# Output of a DFT surrogate for known or invented materials (not first-principles results)

## orthorhombic CeRaO3 (#74)
ML-DFT-r2SCAN results
formation energy from the elements: -3.39 eV/atom

## crystalline Ru3Nb on amorphous ZrO2
ML-DFT-r2SCAN results
remark: a learned potential made the glass
unrelaxed W_sep: 2.80 J m-2

## Sc3In/4H-SiC(000-1) interface
ML-DFT-r2SCAN results
interface energy E_int: 0.37 J m-2

## Cd0.8125Mg0.1875S0.8125Te0.1875/InP on GaAs(001)
ML-HSE06+SOC results
remark: this method failed a lab check
band offset VBM(first layer) − VBM(second layer): -0.46 eV

## cubic AgSr3Ba (#221), (221) facet
ML-DFT-r2SCAN results
work function Φ: 2.55 eV

## selenium in palladium at 900 K
ML-DFT-r2SCAN results
free energy of grain boundary segregation: -0.68 eV

## tetragonal HfBa2Te2S2 (#139)
ML-r2SCAN+rVV10 and PBEsol+U results
electronic dielectric constant: 8.8

## Ba2SrTeO6 (R-3), Br on Te's site
ML-r2SCAN with HSE06 band edges results
remark: further charges may be stable
(1-/0) thermodynamic transition level above the valence band edge: 2.12 eV

## TiNi2Ga on H-terminated diamond(111)
ML-DFT-r2SCAN results
interface energy E_int: 0.58 J m-2

## NbTl7H28N9F33 (P-31m)
ML-r2SCAN+rVV10 results
electron effective mass m*: 1.16 m_e

## In0.125Ga0.875As0.1875Sb0.8125/In0.3125Al0.375Ga0.3125As0.5Sb0.5 on InP(001)
ML-HSE06+SOC results
remark: this method failed a lab check
band offset VBM(first layer) − VBM(second layer): 0.43 eV

## non-crystalline B30.6Y5.1Si3.5O60.7
ML-r2SCAN+rVV10 results
remark: a learned potential made the glass
mass per unit volume: 2.56 g/cc